Estimated by a model fitted to DFT

Task: estimate the ML-predicted HSE result for a substitutional N impurity at the S site adjacent to a substitutional Ag impurity at the Mo site (N_S–Ag_Mo) in 2H-molybdenum(IV) sulfide (P6_3/mmc).
Answer: complex binding energy (Ag_Mo (q = -2) + N_S (q = -1) -> (Ag_Mo-N_S) (q = -3), isolated defects minus complex) -0.56 eV

Q: What does ML-estimated HSE give for the O self-interstitial adjacent to a substitutional Y impurity at the In site (O_i–Y_In) in InGaZnO4 (IGZO) (P2/m) (ordered arrangement of the alloy atoms)?
A: The complex binding energy (E_F at the VBM, isolated defects minus complex) is 0.59 eV.

Task: estimate the estimated HSE result for a Mn interstitial defect adjacent to a Cl interstitial defect (Mn_i–Cl_i) in Si (silicon) (remark: shallow levels aren't counted).
Answer: E_c − ε(+/2+) 0.63 eV

Task: estimate the ML-estimated HSE result for a substitutional Ti impurity at the Hf site adjacent to a substitutional B impurity at the Hf site (Ti_Hf–B_Hf) in monoclinic hafnium dioxide (remark: shallow levels aren't counted).
Answer: ε(2−/−) − E_v 3.97 eV

Q: What does ML-HSE give for a Mn interstitial defect adjacent to an O vacancy defect (Mn_i–Vac_O) in monoclinic gallia?
A: The complex binding energy (Vac_O (q = 0) + Mn_i (q = +1) -> (Vac_O-Mn_i) (q = +1), isolated defects minus complex) is 0.64 eV.

Task: estimate the estimated HSE result for a Be interstitial defect adjacent to a substitutional S impurity at the Te site (Be_i–S_Te) in ZnTe (zinc telluride).
Answer: complex binding energy (neutral defects, isolated defects minus complex) 0.44 eV

Task: estimate the ML-estimated HSE result for a substitutional Ta impurity at the Al site adjacent to a substitutional Ge impurity at the Al site (Ta_Al–Ge_Al) in AlN (aluminum nitride) (remark: shallow levels aren't counted).
Answer: ε(2−/−) − E_v 5.55 eV

Q: What does ML-estimated HSE give for an O vacancy defect adjacent to a substitutional Ag impurity at the In site (Vac_O–Ag_In) in bixbyite indium sesquioxide (Ia-3)?
A: The complex binding energy (Fermi level at the host's own trapped hole's level, isolated defects minus complex) is 0.37 eV.

Q: What does surrogate HSE give for a Zn vacancy defect adjacent to a substitutional Mo impurity at the Zn site (Vac_Zn–Mo_Zn) in zinc blende ZnS (remark: shallow levels aren't counted)?
A: The ε(2−/−) − E_v is 2.71 eV.

Task: estimate the estimated HSE result for Ta hopping between interstitial positions in GaAs (gallium(III) arsenide) (charge state +2).
Answer: migration barrier 1.93 eV

Task: estimate the surrogate HSE result for P on C's site next to Ti on C's site in C (Fd-3m).
Answer: complex binding energy (E_F at the VBM, isolated defects minus complex) -1.44 eV

Q: What does ML-estimated r²SCAN give for S migration by the interstitial mechanism in AlAs (F-43m) (zinc-blende, charge -2)?
A: The migration barrier is 1.41 eV.

Q: What does surrogate HSE give for a Fe interstitial defect adjacent to O on a lattice site (Fe_i–O_Ge) in Ge (germanium) (remark: shallow levels aren't counted)?
A: The ε(−/0) − E_v is 0.56 eV.

Task: estimate the surrogate HSE result for the Zr self-interstitial adjacent to a substitutional F impurity at the O site (Zr_i–F_O) in baddeleyite (zirconium oxide).
Answer: complex binding energy (F_O (q = +1) + Zr_i (q = +3) -> (F_O-Zr_i) (q = +4), isolated defects minus complex) -0.54 eV

Q: What does surrogate HSE give for a substitutional Se impurity at the O site adjacent to a substitutional F impurity at the O site (Se_O–F_O) in hexagonal lanthanum(III) oxide (P-3m1)?
A: The complex binding energy (F_O (q = -1) + Se_O (q = 0) -> (F_O-Se_O) (q = -1), isolated defects minus complex) is 0.62 eV.

Task: estimate the surrogate HSE result for a F interstitial defect adjacent to a Cr interstitial defect (F_i–Cr_i) in alpha-quartz silicon dioxide (P3_221).
Answer: complex binding energy (E_F at midgap, isolated defects minus complex) 1.58 eV

Q: What does estimated HSE give for a vacancy of Al next to a vacancy of Al in α-Al2O3 (R-3c)?
A: The complex binding energy (Vac_Al (q = +1) + Vac_Al (q = +2) -> (Vac_Al-Vac_Al) (q = +3), isolated defects minus complex) is 0.38 eV.

Q: What does estimated HSE give for a Te vacancy defect adjacent to a substitutional Li impurity at the Cd site (Vac_Te–Li_Cd) in CdTe (cadmium telluride)?
A: The complex binding energy (Li_Cd (q = -1) + Vac_Te (q = 0) -> (Li_Cd-Vac_Te) (q = -1), isolated defects minus complex) is 0.27 eV.

Q: What does ML-predicted HSE give for a Li interstitial defect adjacent to a substitutional Mo impurity at the B site (Li_i–Mo_B) in cubic boron nitride?
A: The complex binding energy (neutral defects, isolated defects minus complex) is 2.9 eV.

Task: estimate the ML-predicted HSE result for a Cr interstitial defect adjacent to a substitutional Mn impurity at the Hf site (Cr_i–Mn_Hf) in ordered Hf0.5Zr0.5O2 (Pc) (ordered arrangement of the alloy atoms) (remark: shallow levels aren't counted).
Answer: ε(−/0) − E_v 3.37 eV

Task: estimate the ML-estimated r²SCAN result for Sn hopping between interstitial positions in Sc2O3 (scandium(III) oxide) (Ia-3) (bixbyite, charge state +2).
Answer: migration barrier 1.55 eV

Task: estimate the ML-HSE result for a substitutional Fe impurity at the Ga site adjacent to a substitutional Ba impurity at the In site (Fe_Ga–Ba_In) in CuAu-I ordered In0.5Ga0.5As (P-4m2) (ordered arrangement of the alloy atoms).
Answer: complex binding energy (neutral defects, isolated defects minus complex) 0.28 eV

Task: estimate the ML-predicted HSE result for a substitutional F impurity at the O site adjacent to a substitutional Cd impurity at the Zn site (F_O–Cd_Zn) in ZnO (zinc(II) oxide).
Answer: complex binding energy (neutral defects, isolated defects minus complex) 0.14 eV

Q: What does estimated r²SCAN give for H migration by the vacancy mechanism in Ag (Fm-3m) (fcc, on Ag's site, paired with a vacancy of Ag)?
A: The migration barrier is 0.36 eV.

Task: estimate the ML-HSE result for a substitutional Sn impurity at the Si site adjacent to a substitutional C impurity at the O site (Sn_Si–C_O) in Si2N2O (disilicon dinitride oxide) (Cmc2_1).
Answer: complex binding energy (C_O (q = -2) + Sn_Si (q = 0) -> (C_O-Sn_Si) (q = -2), isolated defects minus complex) 0.8 eV

Task: estimate the ML-HSE result for Ga on Si's site next to N on Si's site in zinc-blende SiGe (F-43m) (an ordered alloy).
Answer: complex binding energy (Ga_Si (q = -1) + N_Si (q = 0) -> (Ga_Si-N_Si) (q = -1), isolated defects minus complex) 0.16 eV

Task: estimate the ML-HSE result for a substitutional Pt impurity at the Si site adjacent to a substitutional N impurity at the C site (Pt_Si–N_C) in zinc blende silicon carbide.
Answer: complex binding energy (N_C (q = +1) + Pt_Si (q = -1) -> (N_C-Pt_Si) (q = 0), isolated defects minus complex) 1.18 eV

Task: estimate the ML-estimated HSE result for a substitutional S impurity at the O site adjacent to a substitutional La impurity at the Ge site (S_O–La_Ge) in rutile germanium oxide (remark: shallow levels aren't counted).
Answer: E_c − ε(3+/5+) 3.18 eV

Q: What does ML-HSE give for a Ni interstitial defect adjacent to a substitutional N impurity at the O site (Ni_i–N_O) in C-type yttrium(III) oxide?
A: The complex binding energy (N_O (q = -1) + Ni_i (q = 0) -> (N_O-Ni_i) (q = -1), isolated defects minus complex) is 0.45 eV.

Q: What does ML-HSE give for a substitutional Ti impurity at the Mg site adjacent to a substitutional C impurity at the Mg site (Ti_Mg–C_Mg) in MgO (magnesia)?
A: The complex binding energy (neutral defects, isolated defects minus complex) is 1.53 eV.

Task: estimate the estimated HSE result for Mg on Ti's site next to interstitial F in anatase TiO2 (I41/amd).
Answer: complex binding energy (Fermi level at the host's own trapped hole's level, isolated defects minus complex) 0.66 eV

Q: What does surrogate HSE give for W on Hf's site next to interstitial Fe in HfSiO4 (I41/amd) (remark: shallow levels aren't counted)?
A: The ε(+/2+) − E_v is 3.17 eV.